These calculated values have been blurred a little, so none is exact.

Estimated upper bound for the barrier height of long-range 3-D migration for diffusion of interstitial gold in monoclinic O$_{2}$Zr (q=-1) (remark: The r2SCAN search in 96 sites also met a path whose top is at only about 1.3 eV) (approximate r2SCAN): 2.99 eV.
With exchange and correlation described by approximate r²SCAN (VASP, relaxed), the E$_{seg}$ relative to the bulk for the B dopant occupying Si site 4 in the film of an a-Ti$_{0.50}$(Si,Ge)0.50-on-Si$_{0.5}$Ge$_{0.5}$ contact (coordination 3 Ti + 2 Ge + 2 Si, sample 4) is -0.52 eV.
For the ε(+2/+1) − E$_{v}$ for a pair made of carbon substituting for boron and silicon substituting for boron (C$_{\mathrm{B}}$–Si$_{\mathrm{B}}$) in h-BN, the approximate r2SCAN value is about 2.00 eV.
Approximate HSE06 E$_{mig}$ for 3D diffusion for Be migration by the interstitial mechanism in In2O3 (Ia-3, bixbyite, charge +2): about 2.04 eV.
We consider C_Ge or C_Si at the Ge/Si$_{0.25}$Ge$_{0.75}$(001) heterointerface (areal density 0.79 × 10¹⁴ cm⁻²) (remark: the alloy is an ordered stand-in), for which the approximate r2SCAN segregation energy from bulk Si$_{0.25}$Ge$_{0.75}$ is about -0.03 eV.
Here the segregation energy from bulk Ge for S_Ge or S_Si at the Ge/Si$_{0.25}$Ge$_{0.75}$(001) heterointerface (areal density 1.59 × 10¹⁴ cm⁻²) (remark: the alloy is an ordered stand-in) is given by approximate HSE06 as about -0.1 eV.
The approximate r2SCAN result for the segregation energy from bulk Si of Pb in place of Ge or Si at the interface of Ge on Si(001) (0.84×10¹⁴ per cm²) is about -0.12 eV.
The approximate r2SCAN number for the energy difference ΔE when replacing N in the fourth GaN atomic layer, measured from the main interface site of P in place of N at the interface of AlN on GaN(0001) (2.85×10¹⁴ per cm²) is about -0.07 eV.
For a system consisting of F on O's site next to W on Hf's site in HfZrO4 (Pc, an ordered alloy), the approximate HSE06 ε(+2/+1) − E$_{v}$ is 3.8 eV.
Result for a pair made of boron substituting for silicon and nitrogen substituting for oxygen (B$_{\mathrm{Si}}$–N$_{\mathrm{O}}$) in zircon-type HfO$_{4}$Si, approximate r2SCAN level, lowest energy found relative to the nearest-neighbour configuration for defects 4.34 Å apart in charge state -2: about -0.57 eV.
The approximate r²SCAN (VASP, relaxed) number for the change in electron Schottky barrier height of a-Ti$_{0.50}$Si$_{0.50}$/Si interface model 17 with As_Si in plane 2 (site 1, 4 Si in the first shell) is about -0.39 eV.
The approximate r2SCAN prediction for the lowest energy found relative to the nearest-neighbour configuration for defects 4.35 Å apart in charge state 0 of B on C's site next to P on C's site in 4H-SiC (P63mc) is about 0.4 eV.
Our approximate HSE06 estimate of the ε(−2/−3) − E$_{v}$ for a vacancy of Al next to a vacancy of N in wurtzite AlN (P63mc) (remark: at or just beyond a band edge in HSE06) is about 5.8 eV.
Question: For crystalline ScTiN2 on amorphous HfO2 with 4.5 O/nm² between them (remark: a learned potential made the glass), what is the unrelaxed W$_{ad}$ in approximate r2SCAN? Answer: about 4.82 J m⁻².
Estimated VBM of Si$_{0.75}$Ge$_{0.25}$ relative to Si for the interface of Si$_{0.75}$Ge$_{0.25}$ grown on (001) silicon (remark: the alloy is an ordered stand-in) (approximate r2SCAN): 0.40 eV.
